According to ML-r²SCAN with HSE06 band edges, the Hᵢ defect in ordered Cu₃Ta₀.₅Nb₀.₅Se₄ (space group F-43m, no. 216) (in the growth limit that most favours this defect) (remark: further charges may be stable) has a defect formation energy E^f for a mid-gap Fermi level of 2.10 eV. According to ML-r²SCAN+rVV10, TeO₂-BaO-TiO₂ glass (31 mol% BaO and 5 mol% TiO₂, balance TeO₂) (remark: a learned potential made the glass) has a volumetric mass density of 5.27 g/cm3. According to ML-r²SCAN+rVV10, the (101) surface of CrSeCl (space group I41/a) has an ionization energy of 6.13 eV. According to ML-r2SCAN, a Ti₂Pd₃/diamond(100) stack has a γ_int of 3.34 J/m². At the ML-r2SCAN level, the SrCoTlH₆(110) surface (space group F-43m, no. 216) shows an ionization energy of 4.11 eV. At the ML-r²SCAN+D4 level, the Al₄V₃In₂Te₄S₈(001) surface (space group C2/m, no. 12) shows an ionization energy of 4.76 eV. According to ML-r²SCAN+rVV10, Hf₀.₃₆Al₀.₂₉Zr₀.₂₃Si₀.₁₂OxNy glass (N/(N+O) = 0.26) (remark: a learned potential made the glass) has a modulus of elasticity in tension of 151 GPa. According to ML-r2SCAN, Y3Mg4Ga2 (space group Imm2) has a shear elastic modulus of 35.5 GPa.